Estimates, from a fitted model

# ML-estimated Debye temperature [kelvin]; ML-estimated enthalpy of formation [eV per atom]
CeGePd2 (Pnma): 210 -0.9
LuAl6Pd6: 337 -0.9
Cd0.8Mg0.2BeS2: 354 -1.0
La3Ga: 162 -0.39
YBiCu2: 229 -0.44
Li2Pd3Si: 270 -0.64
FeBiS2O: 234 -0.76
Bi2Ir3S2: 194 -0.26